Learned estimates of DFT results for known or invented materials (not first-principles results):

ML-r²SCAN gives the (100) surface of Cd2SnO4 (Pnma) an ionization potential of 6.09 eV.

ML-r²SCAN predicts that the (130) surface of CsK3Li12Si4O16 (I4/m) has an ionization potential of 3.98 eV.